Machine-learning estimates, not calculations

* Tl(0001)/NbC(001) (rock salt type) interface: surrogate r²SCAN+rVV10 (remark: this method has passed no lab check, and failed one on pairs that react) ideal work of separation (W_sep) 0.96 J m-2
* cubic BN(111)A with a hexagonal AlTi4N3(0001) overlayer: surrogate r²SCAN+rVV10 (remark: this method failed a lab check: work of separation) separation work 4.71 J m-2
* tetragonal CaO2(001) with a rhombohedral Bi(0001) overlayer: surrogate r²SCAN+rVV10 (remark: this method failed a lab check: work of separation) separation work 0.38 J m-2
* cubic Rb2S(111) with a cubic TiN(100) overlayer: surrogate r²SCAN+rVV10 (remark: this method failed a lab check: work of separation) separation work 0.28 J m-2